These calculated values have been blurred a little, so none is exact

## monoclinic HfO₂ (#14), Nb-on-Hf substitution paired with a vacancy on the O sublattice
approximate HSE06 results
association energy for Nb_Hf⁻¹ + V_O⁰ → (Nb_Hf-V_O)⁻¹ (positive = bound): 0.78 eV

## diamond (C), substitutional B paired with substitutional B
approximate HSE06 results
(−1/−2) CTL above the VBM: 2.69 eV

## h-BN (#194), B antisite on the N site paired with a Si-on-B substitution
approximate HSE06 results
association energy for neutral defects (positive = bound): 1.68 eV

## 4H-SiC, As-on-Si substitution paired with the N interstitial
approximate HSE06 results
(+2/+1) CTL above the VBM: 0.48 eV